formula & space group & method & static dielectric constant \\
\hline
tetragonal NpBa6O8 & P4_2/mnm, no. 136 & ML-r2SCAN & 23.0 \\
monoclinic GaSc3O6 & C2/m, no. 12 & ML-r2SCAN+rVV10, with HSE06's ε∞ & 16.8 \\
monoclinic MgN6 & C2, no. 5 & ML-r2SCAN & 4.89 \\
Sr14LaY4LuO23 & R3c & ML-r2SCAN & 16.8 \\
ScNbO4 & C2/m & ML-r2SCAN & 18.5 \\
Ag20Br2Cl3F15 & P3m1 & ML-r2SCANh & 9.2 \\
YSnSbO6 & P1 & ML-r2SCAN & 12.1 \\
orthorhombic TaSb3O7 & C222_1, no. 20 & ML-r2SCAN & 47.3 \\